Approximate values from a learned model (not simulated directly):

At the ML-r2SCAN meta-GGA level, Ni9In6Ga2Sn (space group P6/mmm, #191) shows a plasma frequency of 4.90 eV.
At the ML-HSE06 hybrid DFT level, a Sc-on-O antisite (Sc_O) in Zn2ScAlO5 (space group P63/mmc, #194) (remark: further charges may be stable) shows a transition level above valence band (0/-1) of 3.84 eV.
According to ML-r2SCAN meta-GGA, Mn15Cu2Hg3Ge4Au (space group C2/m, #12) has a formation energy of -0.09 eV/atom.
At the ML-HSE06 hybrid DFT level, GeAsTe glass (atomic ratio Ge:As:Te = 14:28:58) (remark: a learned potential made the glass) shows a predicted gap without tail states of 1.36 eV.
At the ML-HSE06 with spin–orbit coupling level, a GaP0.625As0.375/Ga0.625In0.375P heterostructure, strained to GaAs (110) (remark: this method failed a lab check) shows a hole barrier from the first layer into the second of 0.24 eV.
According to ML-r2SCAN+rVV10 with HSE06 band edges, a vacancy on the Te sublattice (V_Te) in K6MnTe4 (space group P63mc, #186) (under the most favorable growth conditions for the defect) (remark: further charges may be stable) has a formation energy with Fermi level in mid gap of 1.12 eV.
At the ML-r2SCAN meta-GGA level, Sc2S3 (space group P-4n2, #118) (remark: without LO-TO splitting) shows a highest zone-center phonon frequency of 373 cm-1.
According to ML-r2SCAN meta-GGA, HfTaTc2 (space group Fm-3m) has a bulk modulus of 236 GPa.
According to ML-r2SCAN meta-GGA, Ca2CrN3 (space group P-1) (at 300 K) has an isotopically pure lattice thermal conductivity of 5.6 W/(m K).
According to ML-r2SCAN meta-GGA, the (1 3 0) facet of TaLiB3 (space group Cmcm, #63) has a work function of 4.09 eV.
At the ML-HSE06 on a learned potential's paths level, S vacancy migration in CsRh(SO4)2 (space group P-3, #147) (ion charge: 3, path: the easiest) shows a migration barrier of 2.24 eV.
According to ML-r2SCAN meta-GGA, the (0 0 1) facet of Mg8CoSn2 (space group C2/m, #12) has a surface energy of 0.65 J/m2.